Estimates for ideal, clean interfaces

Task: estimate the ML-predicted r2SCAN+rVV10 result for hexagonal Dy (0001) deposited on tetragonal CoSn2 (100).
Answer: work of separation 2.6 J/m²